Estimates, from a fitted model

For each compound: ML-estimated enthalpy of formation [eV/atom]; ML-estimated thermal conductivity λ [W/(cm K)]; ML-estimated thermal expansion coefficient α [10⁻⁶/K]
CoLu2Li2Rb6Br16: -1.9 0.0059 32
Cd2Tl2Gd4O9: -2.6 0.015 11
NbB0.7968Al0.1992 (Fm-3m): -0.73 0.46 7.0
NdBa3P3O12: -3.3 0.016 13
AlBr2: -1.2 0.021 29
CdRbCs2ICl6: -1.7 0.0035 35
NaH2ClO (Pm-3m): -1.5 0.020 31
Na5SeBr2: -1.4 0.017 35